{"compound": "Ag₂Mg₃BaSb₃", "space_group": "P4/mmm", "method": "ML-DFT (r2SCAN)", "absorption of a small sphere in water (700 to 1350 nm) [μm²/μm³]": 4.19}
{"compound": "AuPd₉In₃Zn₂Sr₃", "space_group": "P6̄m2", "method": "ML-DFT (r2SCAN)", "absorption of a small sphere in water (700 to 1350 nm) [μm²/μm³]": 5.99}
{"compound": "Mo₄Mg₈Al", "space_group": "R3̄m", "method": "ML-DFT (r2SCAN)", "absorption of a small sphere in water (700 to 1350 nm) [μm²/μm³]": 4.39}
{"compound": "NiCuRhY", "space_group": "Immm", "method": "ML-DFT (r2SCAN)", "absorption of a small sphere in water (700 to 1350 nm) [μm²/μm³]": 4.29}
{"compound": "Y2Si2Ir9Pt3Se6", "space_group": "P-6m2", "method": "ML-DFT (r2SCAN)", "absorption of a small sphere in water (700 to 1350 nm) [μm²/μm³]": 4.67}
{"compound": "Sn₄Cu₂Al₃Gd₄La₂", "space_group": "Cmm2", "method": "ML-r²SCAN+rVV10", "absorption of a small sphere in water (700 to 1350 nm) [μm²/μm³]": 5.04}
{"compound": "Al₃Zr₁₂Si", "space_group": "Pmmm", "method": "ML-DFT (r2SCAN)", "absorption of a small sphere in water (700 to 1350 nm) [μm²/μm³]": 4.36}
{"compound": "MnBa8", "space_group": "I4/mmm", "method": "ML-DFT (r2SCAN)", "absorption of a small sphere in water (700 to 1350 nm) [μm²/μm³]": 8.26}
{"compound": "Mn₂Mo", "space_group": "Pnma", "method": "ML-DFT (r2SCAN)", "absorption of a small sphere in water (700 to 1350 nm) [μm²/μm³]": 3.36}
{"compound": "Ta4RuMn", "space_group": "P4/mmm", "method": "ML-DFT (r2SCAN)", "absorption of a small sphere in water (700 to 1350 nm) [μm²/μm³]": 3.81}
{"compound": "Zr3MgRh4", "space_group": "R-3m", "method": "ML-DFT (r2SCAN)", "absorption of a small sphere in water (700 to 1350 nm) [μm²/μm³]": 8.29}
{"compound": "Ge₂As₂IrAu₂₄", "space_group": "P2₁/m", "method": "ML-DFT (r2SCAN)", "absorption of a small sphere in water (700 to 1350 nm) [μm²/μm³]": 3.49}
{"compound": "AlW₄Rh", "space_group": "C2/m", "method": "ML-DFT (r2SCAN)", "absorption of a small sphere in water (700 to 1350 nm) [μm²/μm³]": 3.47}
{"compound": "Ba₃GaCu₃Si₅Sn₂", "space_group": "P2₁/m", "method": "ML-DFT (r2SCAN)", "absorption of a small sphere in water (700 to 1350 nm) [μm²/μm³]": 5.48}
{"compound": "PtMg₂As", "space_group": "P6₃/mmc", "method": "ML-DFT (r2SCAN)", "absorption of a small sphere in water (700 to 1350 nm) [μm²/μm³]": 6.56}
{"compound": "Mo₃In₆Al₃Ta₂Hf₁₈", "space_group": "P6̄2m", "method": "ML-DFT (r2SCAN)", "absorption of a small sphere in water (700 to 1350 nm) [μm²/μm³]": 4.55}
{"compound": "CuZrP₂", "space_group": "P4/nmm", "method": "ML-DFT (r2SCAN)", "absorption of a small sphere in water (700 to 1350 nm) [μm²/μm³]": 4.72}
{"compound": "Ba2Zn6Ga3", "space_group": "P-62m", "method": "ML-DFT (r2SCAN)", "absorption of a small sphere in water (700 to 1350 nm) [μm²/μm³]": 5.31}
{"compound": "Sn₂V₃Al₇", "space_group": "Amm2", "method": "ML-DFT (r2SCAN)", "absorption of a small sphere in water (700 to 1350 nm) [μm²/μm³]": 3.23}
{"compound": "AgRu₂Hf₃", "space_group": "P4/mmm", "method": "ML-DFT (r2SCAN)", "absorption of a small sphere in water (700 to 1350 nm) [μm²/μm³]": 5.05}
{"compound": "La3CoAg", "space_group": "Cmcm", "method": "ML-DFT (r2SCAN)", "absorption of a small sphere in water (700 to 1350 nm) [μm²/μm³]": 4.91}
{"compound": "In₃IrRu₂Sc₃", "space_group": "P6̄2m", "method": "ML-DFT (r2SCAN)", "absorption of a small sphere in water (700 to 1350 nm) [μm²/μm³]": 6.13}
{"compound": "InRhAg₂", "space_group": "P4/mmm", "method": "ML-DFT (r2SCAN)", "absorption of a small sphere in water (700 to 1350 nm) [μm²/μm³]": 5.77}
{"compound": "In₄CaSr₂Au", "space_group": "R3̄m", "method": "ML-DFT (r2SCAN)", "absorption of a small sphere in water (700 to 1350 nm) [μm²/μm³]": 4.81}
{"compound": "InNbY₂N", "space_group": "P4/mmm", "method": "ML-DFT (r2SCAN)", "absorption of a small sphere in water (700 to 1350 nm) [μm²/μm³]": 5.04}
{"compound": "Pd₆Zn₃BeCa₂", "space_group": "P4/mbm", "method": "ML-DFT (r2SCAN)", "absorption of a small sphere in water (700 to 1350 nm) [μm²/μm³]": 5.12}
{"compound": "RhCa₂Y", "space_group": "Cmcm", "method": "ML-DFT (r2SCAN)", "absorption of a small sphere in water (700 to 1350 nm) [μm²/μm³]": 7.16}
{"compound": "Cr₃InPd₄Y₂", "space_group": "P4̄m2", "method": "ML-DFT (r2SCAN)", "absorption of a small sphere in water (700 to 1350 nm) [μm²/μm³]": 5.64}
{"compound": "Ir₂Sn₂SmLi", "space_group": "P6̄m2", "method": "ML-DFT (r2SCAN)", "absorption of a small sphere in water (700 to 1350 nm) [μm²/μm³]": 6.42}
{"compound": "Y2Rh3GaSi4", "space_group": "P-4m2", "method": "ML-DFT (r2SCAN)", "absorption of a small sphere in water (700 to 1350 nm) [μm²/μm³]": 6.29}
{"compound": "SiLiPtZn", "space_group": "F4̄3m", "method": "ML-DFT (r2SCAN)", "absorption of a small sphere in water (700 to 1350 nm) [μm²/μm³]": 6.27}
{"compound": "Ba2PtSi2", "space_group": "C2/m", "method": "ML-r²SCAN+rVV10", "absorption of a small sphere in water (700 to 1350 nm) [μm²/μm³]": 8.09}